junction between AgTa0.75Nb0.25O3 and CaHf0.5Ti0.5O3 (substrate: LaGaO3(001)); an ML model of a dielectric-dependent hybrid + spin-orbit coupling (remark: this method failed a lab check); VBM of AgTa0.75Nb0.25O3 relative to CaHf0.5Ti0.5O3: 0.98 eV
Li4ZrTi3Ag12S16 in P-1; ML-r²SCANh (remark: without LO-TO splitting); ω_max(Γ): 440 cm^-1
Cl in Al at 500 K; ML-r²SCAN; ΔG_seg (bulk → GB): -1.42 eV
junction between NaNbO3 and Ca0.5Pb0.5Sn0.75Ge0.25O3 (substrate: SrTiO3(001)); an ML model of a dielectric-dependent hybrid + spin-orbit coupling (remark: this method failed a lab check); VBM of NaNbO3 relative to Ca0.5Pb0.5Sn0.75Ge0.25O3: -1.04 eV